Machine-learning estimates, not calculations

CuAu-I ordered InGaAs2 (P-4m2), Cd_Ga-V_In pair, an ordered alloy; ML-estimated HSE06; binding energy (positive if they attract) (Fermi level at the conduction band's bottom) -0.11 eV
CaF2 (Fm-3m), Te on interstitial sites carrying total charge 0, fluorite-type; ML-predicted r2SCAN; activation energy for migration 0.84 eV
HfZrO4 (Pc), Ge substituting for Zr next to Zn on the Hf site, an ordered alloy; surrogate HSE06; complex binding energy with E_F at the conduction band's bottom -0.33 eV
wurtzite GaN, Re_Ga substitutional defect immediately neighbouring the In-on-Ga substitution; ML-predicted HSE06; pair binding energy for a Fermi level at mid-gap 0.07 eV
Y2O3 (Ia-3), Pd in interstitial configuration carrying total charge +4, bixbyite; ML-estimated HSE06; migration barrier 1.86 eV
germanium, magnesium replacing a germanium atom paired with nickel at a germanium site; estimated HSE06; E_B (neutral) 0.75 eV
rutile SnO2, Hf on Sn's site next to a vacancy of Sn; ML-predicted HSE06 (remark: shallow levels aren't counted); transition level above valence band (+1/0) 0.83 eV
Si, vacancy-assisted Zn on Si sites (with V_Si) in the -2 charge state, diamond-cubic; ML-predicted r2SCAN; migration barrier 1.49 eV
α-quartz SiO2, complex of lithium substituting for silicon and a Mg_Si substitution; ML-HSE06 (remark: shallow levels aren't counted); (-4/-5) level measured from the valence band maximum 5.62 eV
wurtzite ZnO, Ga_Zn-Te_O pair; ML-predicted HSE06; fixed-charge binding energy for Ga_Zn(+1) + Te_O(0) → Ga_Zn–Te_O(+1) 0.05 eV
zinc-blende GaAs (F-43m), Se_As substitution next to a Si_Ga substitution; estimated HSE06 (remark: shallow levels aren't counted); position of the +2/0 level above the VBM 1.11 eV
cuprite Cu2O, substitutional Mg on the Cu sublattice next to Sc in place of one Cu atom; estimated HSE06; binding energy of the pair in charge state +1 0.65 eV
ZnSe (F-43m), P migration by the interstitial mechanism, zinc-blende, charge +1; estimated r2SCAN; diffusion barrier 0.72 eV
orthorhombic Si2N2O, single As atom replacing N adjacent to Zr at a site normally held by Si; ML-HSE06; binding energy associated with As_N(0) + Zr_Si(0) → As_N–Zr_Si(0) 0.14 eV
monoclinic HfO2, nearest-neighbour configuration of Sn substituting for Hf and Cd occupying one Hf site; estimated HSE06 (remark: shallow levels aren't counted); (-2/-4) level measured from the valence band maximum 4.86 eV
beta-Ga2O3 (C2/m), P on Ga's site next to interstitial vanadium (V, which isn't a vacancy); ML-predicted HSE06 (remark: shallow levels aren't counted); (+2/+3) CTL above the VBM 2.84 eV